A fitted model's guesses for materials that may not exist.

Crystal & Symmetry & System & Method & Remark & Result \\
\hline
Ca$_{2}$MgIn$_{6}$ intermetallic & P-3m1 & - & ML-r²SCAN & - & Im ε$_{inter}$ at ħω = 3 eV 12.5 \\
BaK2 & P63/mmc & - & ML-r²SCAN & - & single-crystal elastic constant C12 2 GPa \\
Mg2 O11 Sb1 V3 & R3 & temperature: 300 K & ML-r²SCAN & - & heat-capacity-weighted anharmonic linewidth (% of frequency) 2.94 \\
Ca$_{2}$Ir$_{2}$Sn intermetallic & C2/c & - & ML-r²SCAN & - & E$_{coh}$ per atom 4.99 eV atom⁻¹ \\
Ca2Au4Zn3Sn & P-4m2 & - & ML-r²SCAN & - & predicted band gap with SOC 0.00 eV \\
Sc$_{5}$InP$_{2}$ (scandium indium phosphide) & I4/mcm & - & ML-r²SCAN & - & Im ε$_{inter}$ at ħω = 3 eV 9.6 \\
Ga1 Ho4 Sb1 Te9 & Aea2 & - & ML-r²SCAN & - & c-axis hole effective mass 2.39 m_0 \\
NbMgB (niobium magnesium boride) & Cmcm & - & ML-r2SCAN+rVV10 & - & DOS at E$_{F}$ 0.322 per eV per atom \\
glassy Pb$_{14.4}$Si$_{11.9}$Ta$_{6.7}$Hf$_{4.1}$O$_{63}$ & - & - & ML-r2SCAN+rVV10 & a learned potential made the glass & mean cationic coordination number ⟨CN⟩ 5.01 \\
Al$_{0.8125}$Ga$_{0.1875}$P$_{0.375}$Sb$_{0.625}$–Cd$_{0.5625}$Mg$_{0.4375}$S$_{0.6875}$Te$_{0.3125}$ heterointerface, strained to Zn$_{0.875}$Cd$_{0.125}$Se (001) & - & - & ML-HSE06 + SOC & - & predicted band gap E$_{g}$ of Cd$_{0.5625}$Mg$_{0.4375}$S$_{0.6875}$Te$_{0.3125}$ 1.80 eV \\
LuWO4Cl & P-1 & at 300 K & ML-r²SCAN & - & median group velocity v$_{g}$ of the heat carriers 2.15 km/s \\
Cu$_{4}$AuS$_{8}$ (copper gold sulfide) & F-43m & - & ML-r²SCAN & - & Im ε$_{inter}$ at ħω = 1.25 eV 10.3 \\
PbGdNpO$_{6}$ (lead gadolinium neptunium oxide) & P4$_{2}$nm & - & ML-r2SCAN shifted to the HSE06 gap & - & n$_{⊥c}$ (λ = 589 nm) 2.33 \\
Al2 Ge1 In1 La1 & P4/nmm & - & ML-r²SCAN & - & formation energy per atom including spin-orbit coupling -0.43 eV atom⁻¹ \\
MgVCuIn intermetallic & P4mm & - & ML-r²SCAN & - & volume scaling exponent of the magnetic moment 1.01 \\
Cd1 Mg2 S2 Te1 & Cmc2$_{1}$ & - & ML-r2SCAN+rVV10 and r2SCAN & - & longitudinal g$_{max}$ 109 mV m/N \\
Ba2 Bi1 Co4 Ge3 & P-4m2 & - & ML-r²SCAN & - & opaque-surface solar absorptance α$_{sol}$ 48.8 % \\
P2 Se2 Sr5 & C2/m & - & ML-r2SCAN+rVV10 & - & elastic modulus (E) 50 GPa \\
AlAgNa$_{2}$As$_{2}$ & Ibam & - & ML-r²SCAN & - & electron polaron binding energy 11 meV \\
Bi1 F6 Sb6 Sc2 W3 & P4/nmm & - & ML-r2SCAN+rVV10 & - & Im ε$_{inter}$ at ħω = 5 eV 7.76 \\
P63/mmc WSe2(0001) on P42/mnm NiF2(110), fit 2 & - & - & ML-r2SCAN+rVV10 & - & shortest interatomic distance across the interface 3.00 Å \\
Cu7SiAgSn7Au8 & P4/mmm & - & ML-r²SCAN & probably metallic, and in good metals electrons carry most of the heat & minimum lattice thermal conductivity 0.474 W/(m·K) \\
Rb6TeSF2 & P1 & - & ML-HSE & - & predicted minimum vertical gap between the valence and conduction bands 2.76 eV \\
AgTaRu intermetallic & Cmcm & - & ML-r²SCAN & - & mean atomic volume 16.4 Å^3/atom \\
ZrTl2 & P4/mmm & - & ML-r²SCAN & - & ν 0.347 \\
Ba$_{3}$SnTa$_{2}$O$_{9}$ (barium tin tantalum oxide) & I4mm & - & ML-r²SCAN & - & width of the widest forbidden frequency range between phonon bands 50 cm^-1 \\
Ga5As3Se2S & Pmm2 & - & ML-r²SCAN & - & vibrational free energy F$_{vib}$ at T = 1000 K -387 meV per atom \\
Ba12 H10 N2 O7 S2 Zn2 & P-1 & - & ML-r²SCAN & - & r2SCAN E$_{g}$ w/o SOC 2.71 eV \\
CoSnF$_{7}$ (cobalt tin fluoride) & C222$_{1}$ & - & ML-r2SCAN+U+rVV10 & - & saturation magnetic polarisation J$_{s}$ 0.001 T \\
elemental silicon (Si) & R-3m & (01-12) facet & ML-r²SCAN & - & azimuthally averaged tensile surface stress 0.09 N/m \\
Y$_{3}$In$_{2}$Ni$_{2}$ intermetallic & Cmmm & - & ML-r²SCAN & - & largest sphere-integrated spin magnetisation 0.21 μ_B \\
La5Ti5Mn2Re2O24 & C2/m & - & ML-r2SCAN + SOC & - & SOC-induced conduction-band spin splitting 0.0 meV \\